* junction between In$_{0.0625}$Al$_{0.6875}$Ga$_{0.25}$N and Al$_x$Ga$_{1-x}$N (x = 0.3125), coherently strained to (0001)-oriented In$_{0.125}$Ga$_{0.875}$N: ML-HSE06 with spin–orbit coupling (remark: this method failed a lab check) hole barrier from the first layer into the second -0.17 eV
* junction between In$_{0.1875}$Al$_{0.8125}$As$_{0.6875}$P$_{0.3125}$ and GaP, coherently strained to (001)-oriented Al$_{0.5}$Ga$_{0.5}$P: ML-HSE06 with spin–orbit coupling (remark: this method failed a lab check) hole barrier from the first layer into the second 0.12 eV
* junction between GaAs$_{1-x}$Sb$_x$ (x = 0.875) and Hg$_{0.6875}$Cd$_{0.3125}$S$_{0.125}$Se$_{0.0625}$Te$_{0.8125}$, coherently strained to (001)-oriented CdTe: ML-HSE06 with spin–orbit coupling (remark: this method failed a lab check) hole barrier from the first layer into the second 0.45 eV
* junction between Cd$_{0.625}$Mg$_{0.375}$S$_{0.8125}$Te$_{0.1875}$ and Zn$_{0.8125}$Cd$_{0.1875}$S$_{0.75}$Te$_{0.25}$, coherently strained to (110)-oriented InP: ML-HSE06 with spin–orbit coupling (remark: this method failed a lab check) hole barrier from the first layer into the second -0.50 eV
* junction between In$_x$Ga$_{1-x}$As (x = 0.375) and Hg$_{0.4375}$Cd$_{0.0625}$Mg$_{0.5}$S$_{0.8125}$Se$_{0.125}$Te$_{0.0625}$, coherently strained to (001)-oriented AlAs: ML-HSE06 with spin–orbit coupling (remark: this method failed a lab check) hole barrier from the first layer into the second 1.10 eV
* junction between ZnSe and AlAs$_{1-x}$P$_x$ (x = 0.125), coherently strained to (001)-oriented InP: ML-HSE06 with spin–orbit coupling (remark: this method failed a lab check) hole barrier from the first layer into the second -0.38 eV
* In0.0625Al0.9375P/Si0.53125Ge0.46875 on GaAs(110): ML-HSE06 with spin–orbit coupling (remark: this method failed a lab check) hole barrier from the first layer into the second -1.12 eV
* In0.375Al0.0625Ga0.5625As0.25P0.75/Al0.6875Ga0.3125As0.9375P0.0625 on GaP(001): ML-HSE06 with spin–orbit coupling (remark: this method failed a lab check) hole barrier from the first layer into the second 0.06 eV
* junction between Al$_x$Ga$_{1-x}$P (x = 0.8125) and In$_{0.0625}$Ga$_{0.9375}$As$_{0.3125}$P$_{0.6875}$, coherently strained to (001)-oriented GaP: ML-HSE06 with spin–orbit coupling (remark: this method failed a lab check) hole barrier from the first layer into the second -0.79 eV
* junction between In$_{0.125}$Ga$_{0.875}$As$_{0.1875}$Sb$_{0.8125}$ and Al$_{0.5}$Ga$_{0.5}$As$_{0.25}$Sb$_{0.75}$, coherently strained to (001)-oriented Al$_{0.8125}$Ga$_{0.1875}$Sb: ML-HSE06 with spin–orbit coupling (remark: this method failed a lab check) hole barrier from the first layer into the second 0.22 eV
* junction between AlAs$_{1-x}$P$_x$ (x = 0.75) and Si$_{1-x}$Ge$_x$ (x = 0.09375), coherently strained to (001)-oriented AlAs$_{0.1875}$P$_{0.8125}$: ML-HSE06 with spin–orbit coupling (remark: this method failed a lab check) hole barrier from the first layer into the second -0.74 eV
* junction between Hg$_{0.0625}$Zn$_{0.9375}$S$_{0.1875}$Se$_{0.8125}$ and GaAs, coherently strained to (001)-oriented GaAs: ML-HSE06 with spin–orbit coupling (remark: this method failed a lab check) hole barrier from the first layer into the second -0.88 eV
* junction between In$_{0.1875}$Al$_{0.0625}$Ga$_{0.75}$N and In$_{0.0625}$Al$_{0.8125}$Ga$_{0.125}$N, coherently strained to (0001)-oriented AlN: ML-HSE06 with spin–orbit coupling (remark: this method failed a lab check) hole barrier from the first layer into the second 0.83 eV
* junction between InAs$_{1-x}$P$_x$ (x = 0.6875) and Al$_{0.625}$Ga$_{0.375}$As$_{0.6875}$Sb$_{0.3125}$, coherently strained to (001)-oriented In$_{0.375}$Al$_{0.625}$As: ML-HSE06 with spin–orbit coupling (remark: this method failed a lab check) hole barrier from the first layer into the second -0.23 eV
* GaAs/GaAs0.5625P0.4375 on GaSb(001): ML-HSE06 with spin–orbit coupling (remark: this method failed a lab check) hole barrier from the first layer into the second 0.07 eV
* junction between AlAs$_{1-x}$P$_x$ (x = 0.25) and Si$_{1-x}$Ge$_x$ (x = 0.3125), coherently strained to (001)-oriented GaAs: ML-HSE06 with spin–orbit coupling (remark: this method failed a lab check) hole barrier from the first layer into the second -0.76 eV
* GaAs0.25Sb0.75/GaAs0.0625Sb0.9375 on GaP(001): ML-HSE06 with spin–orbit coupling (remark: this method failed a lab check) hole barrier from the first layer into the second -0.16 eV
* junction between Al$_{0.3125}$Ga$_{0.6875}$As$_{0.625}$P$_{0.375}$ and Al$_x$Ga$_{1-x}$As (x = 0.6875), coherently strained to (001)-oriented InAs$_{0.0625}$P$_{0.9375}$: ML-HSE06 with spin–orbit coupling (remark: this method failed a lab check) hole barrier from the first layer into the second 0.15 eV
* junction between InAs$_{1-x}$Sb$_x$ (x = 0.125) and In$_{0.25}$Al$_{0.75}$As$_{0.25}$Sb$_{0.75}$, coherently strained to (001)-oriented InSb: ML-HSE06 with spin–orbit coupling (remark: this method failed a lab check) hole barrier from the first layer into the second 0.01 eV
* AlAs0.9375P0.0625/AlAs0.625P0.375 on GaAs(001): ML-HSE06 with spin–orbit coupling (remark: this method failed a lab check) hole barrier from the first layer into the second 0.10 eV
* junction between Si$_{1-x}$Ge$_x$ (x = 0.90625) and GaAs$_{1-x}$Sb$_x$ (x = 0.25), coherently strained to (001)-oriented InAs: ML-HSE06 with spin–orbit coupling (remark: this method failed a lab check) hole barrier from the first layer into the second 0.31 eV
* Al0.625Ga0.375As/AlAs on InP(001): ML-HSE06 with spin–orbit coupling (remark: this method failed a lab check) hole barrier from the first layer into the second 0.23 eV
* junction between Al$_{0.3125}$Ga$_{0.6875}$As$_{0.375}$Sb$_{0.625}$ and Al$_x$Ga$_{1-x}$As (x = 0.75), coherently strained to (001)-oriented InAs: ML-HSE06 with spin–orbit coupling (remark: this method failed a lab check) hole barrier from the first layer into the second 0.46 eV
* In0.125Ga0.875P/Si on GaAs(001): ML-HSE06 with spin–orbit coupling (remark: this method failed a lab check) hole barrier from the first layer into the second -0.18 eV